A fitted model's guesses for materials that may not exist:

ML-HSE run on Mg5Ge2S7 [C2, monoclinic] finished: estimated band gap = 2.0 eV
ML-r²SCAN run on NbWSi [P-62m, hexagonal], (10-10)-oriented surface finished: specific surface energy = 2.9 J m-2